Approximate values: calculated results with some random noise added.

Approximate r²SCAN segregation energy (from the interior of In0.25Ga0.75N) for Cd incorporated on Ga or In sites at the In0.25Ga0.75N/GaN(0001) heterojunction interface (sheet concentration of 2.85×10¹⁴ atoms/cm²) (remark: a nearly equal site gives another shift): about 0.02 eV.
With exchange and correlation described by approximate r²SCAN, the shift of the band offsets (In0.5Ga0.5P less GaAs) for Al incorporated on Ga or In sites at the In0.5Ga0.5P/GaAs(001) heterojunction interface (sheet concentration of 0.78×10¹⁴ atoms/cm²) is 0.0 eV.
The approximate dielectric-dependent hybrid + spin-orbit coupling functional places the hole barrier from the first layer into the second for a SrZrO3/KTaO3 heterostructure on a (001) KTaO3 substrate at about -0.37 eV.
The partition energy (inside AlN less inside GaN) obtained with approximate HSE06 for C substituting for N at the AlN/GaN(0001) heterointerface (sheet concentration of 2.85×10¹⁴ atoms/cm²) is about 0.94 eV.
